Machine-learning estimates, not calculations

ML-predicted r2SCAN+rVV10 gives P63/mcm Ti5Si3(0001) on R-3 SbI3(0001) (remark: this method failed a lab check: work of separation) a work of separation of 2 J/m².